Surrogate-model predictions

compound, functional, remark, result
TiSi2 (010) (Cmcm) on top of cubic LuPd (110), estimated r²SCAN+rVV10, -, work of separation (WoS) 2.88 J m⁻²
rock-salt NaH (100) on top of α-B6O (01-12), estimated r²SCAN+rVV10, -, work of separation (WoS) 1.54 J m⁻²
orthorhombic Mo2C (010) on top of orthorhombic Fe3C (010), estimated r²SCAN+rVV10, -, work of separation (WoS) 5.26 J m⁻²
Re (0001) coating on V-ended V3Si (001) (A15 type), estimated r²SCAN+rVV10, "this method has passed no lab check, and failed one on pairs that react", interfacial cleavage energy 4.87 J m⁻²
tetragonal BaS3 (101) on top of cubic AlAs (111)A, estimated r²SCAN+rVV10, -, work of separation (WoS) 0.68 J m⁻²
P-3m1 Ta2C(01-11) on I4/mmm Ba2ZrO4(110), estimated r²SCAN+rVV10, this method failed a lab check: work of separation, work of separation (WoS) 1.69 J m⁻²
hexagonal Nb3S4 (11-20) on top of monoclinic MoO2 (100), estimated r²SCAN+rVV10, -, work of separation (WoS) 0.63 J m⁻²
Pnma SrCaGe(101) on I-42d AgGaS2(110), estimated r²SCAN+rVV10, -, work of separation (WoS) 1.47 J m⁻²
hexagonal PtSb (10-10) on top of fcc Th (111), estimated r²SCAN+rVV10, -, work of separation (WoS) 2.55 J m⁻²
cubic Co2MnSi (110) on top of orthorhombic Pd3B (001), estimated r²SCAN+rVV10, -, work of separation (WoS) 3.69 J m⁻²
Zr (0001) coating on LiTaO3 (10−10) (lithium niobate type), estimated r²SCAN+rVV10, this method failed a lab check: a work of adhesion's change between two substrates, interfacial cleavage energy 2.32 J m⁻²
L21 Co2FeAl (111) on top of β-W (111), estimated r²SCAN+rVV10, -, work of separation (WoS) 6.55 J m⁻²
cubic Si (110) on top of cubic MgSe2 (110), estimated r²SCAN+rVV10, -, work of separation (WoS) 1.68 J m⁻²
orthorhombic K2Se3 (110) on top of antifluorite Na2O (111), estimated r²SCAN+rVV10, -, work of separation (WoS) 0.32 J m⁻²
tetragonal Zr5Te4 (100) on top of fcc Cu (110), estimated r²SCAN+rVV10, -, work of separation (WoS) 1.15 J m⁻²
Pt3Sn (111) coating on W-ended WC (0001) (tungsten carbide type), estimated r²SCAN+rVV10, "this method has passed no lab check, and failed one on pairs that react", interfacial cleavage energy 4.8 J m⁻²
hexagonal Hf (10-11) on top of hexagonal Pd2Ge (10-10), estimated r²SCAN+rVV10, -, work of separation (WoS) 4.03 J m⁻²
hexagonal Pd2Si (11-21) on top of rhombohedral La4Ti3O12 (01-12), estimated r²SCAN+rVV10, this method failed a lab check: work of separation, work of separation (WoS) 1.35 J m⁻²
L12 Ni3Si (111) on top of tetragonal MoO2 (100), estimated r²SCAN+rVV10, -, work of separation (WoS) 1.28 J m⁻²
tetragonal PbClF (001) on top of hexagonal SrAs (10-10), estimated r²SCAN+rVV10, -, work of separation (WoS) 0.94 J m⁻²
Ga (010) coating on BaO-ended BaZrO3 (001) (cubic perovskite type), estimated r²SCAN+rVV10, this method failed a lab check: a work of adhesion's change between two substrates, interfacial cleavage energy 0.83 J m⁻²
cubic TiRu (100) on top of foordite SnNb2O6 (001), estimated r²SCAN+rVV10, this method failed a lab check: work of separation, work of separation (WoS) 2.91 J m⁻²
hexagonal Ti5Si3 (10-10) on top of cubic BaZrO3 (110), estimated r²SCAN+rVV10, this method failed a lab check: work of separation, work of separation (WoS) 2.31 J m⁻²
cubic ScSb (100) on top of rock-salt LuN (100), estimated r²SCAN+rVV10, this method failed a lab check: work of separation, work of separation (WoS) 0.9 J m⁻²
Cmcm LaRh(111) on I4/mmm MoSi2(001), estimated r²SCAN+rVV10, -, work of separation (WoS) 3.01 J m⁻²
P4/mmm FePt(001) on P63/mcm Hf5Si3(0001), estimated r²SCAN+rVV10, -, work of separation (WoS) 4.45 J m⁻²
cubic Mo3Si (100) on top of rhombohedral PtTe (0001), estimated r²SCAN+rVV10, -, work of separation (WoS) 2.23 J m⁻²
hcp Os (10-11) on top of rhombohedral CaCO3 (10-14), estimated r²SCAN+rVV10, this method failed a lab check: work of separation, work of separation (WoS) 0.91 J m⁻²
Pm-3m ScRh3(100) on Cmcm AgCuS(010), estimated r²SCAN+rVV10, this method failed a lab check: work of separation, work of separation (WoS) 3.05 J m⁻²
cubic CdSe (110) on top of PbFCl-type BaHBr (001), estimated r²SCAN+rVV10, -, work of separation (WoS) 0.25 J m⁻²
P42/mnm V8N(100) on Im-3 IrAs3(100), estimated r²SCAN+rVV10, this method failed a lab check: work of separation, work of separation (WoS) 4.59 J m⁻²
cubic SnTe (110) on top of cubic GaSb (110), estimated r²SCAN+rVV10, -, work of separation (WoS) 0.78 J m⁻²